Rough figures, taken from calculations and perturbed at random.

When ZrMo₂(111) on a TiS₂(0001) substrate (remark: this method failed a lab check: a barrier's change between two metals on one substrate) is treated with approximate r2SCAN+rVV10 with HSE06 band edges, the electron barrier is -0.3 eV.
The migration barrier (in all three dimensions) for Ti migration by the interstitial mechanism in GaAs (F-43m, zinc-blende, charge +1, unpaired electrons: 3), according to approximate HSE06 hybrid DFT, is about 1.20 eV.
The table lists the approximate HSE06 hybrid DFT metastable transition level below conduction band (+3/+2) for the chlorine-scandium pair (Cl_O–Sc_Zr) in m-zirconia as about 4.79 eV.
For a system consisting of diffusion of yttrium-site silicon via yttrium vacancies in rhombohedral yttrium oxyfluoride (charge state -2), the approximate HSE06 hybrid DFT top of the highest hop in which the guest moves is 2.1 eV.
Question: For phosphorus occupying the antimony site at the boundary between the InAs layer and the underlying GaSb(001) (0.66×10¹⁴/cm²), what is the segregation energy (from the interior of GaSb) in approximate r2SCAN meta-GGA? Answer: -0.07 eV.
Result for C on O's site next to Ge on Ga's site in beta-Ga2O3 (C2/m), approximate HSE06 hybrid DFT level, metastable transition level below conduction band (+3/+2): 2.6 eV.
The entry for diffusion of nickel-site platinum via nickel vacancies in fluorite-type nickel disilicide (remark: In r2SCAN the search met a form with two or more host atoms on other elements' sites, 3.0 eV under the path's top; The r2SCAN search in 96 sites also met a path whose top is at only about 2.9 eV) records the approximate r2SCAN meta-GGA migration barrier (in all three dimensions) as about 4.06 eV.
Going by approximate r2SCAN+rVV10 with HSE06 band edges, the valence offset (film less substrate) for ScAl₃N₄(010) [wurtzite (11-20)]/CaGeN₂(100) should be about -0.99 eV.
In this work, the metastable transition level above valence band (+1/0) for the germanium-oxygen pair (Ge_Ga–O_N) in wurtzite gallium nitride (No. 186) at the approximate HSE06 hybrid DFT level is 2.63 eV.
For the Si/Si₀.₇₅Ge₀.₂₅(001) heterostructure with Zn replacing an interfacial Ge or Si atom (1.66×10¹⁴/cm²) (remark: the alloy is an ordered stand-in), we find the approximate r2SCAN meta-GGA segregation energy (from the interior of Si0.75Ge0.25) to be 0.00 eV.
[approximate HSE06 hybrid DFT] The migration barrier (along [0 1 0]) for Siᵢ migration in orthorhombic yttrium fluoride (charge state +4) (remark: 1 of the search's elastic bands or relaxations gave no result, which could hide a lower path) is 2.87 eV.
[approximate HSE06 hybrid DFT] The conduction band offset (In0.5Al0.5As less In0.5Ga0.5As) for the In₀.₅Al₀.₅As/In₀.₅Ga₀.₅As(001) interface is about 0.6 eV.
The approximate r2SCAN with HSE06 band edges electron barrier for PdZn on 3C-SiC(110) (remark: this method failed its lab check) is about 1.15 eV.
The entry for N incorporated on Ge or Si sites at the boundary between the Si₀.₅Ge₀.₅ layer and the underlying Si(110) (1.19×10¹⁴/cm²) (remark: another sort of site lies lower; the alloy is an ordered stand-in) records the approximate HSE06 hybrid DFT partition energy (inside Si0.5Ge0.5 less inside Si) as -0.10 eV.
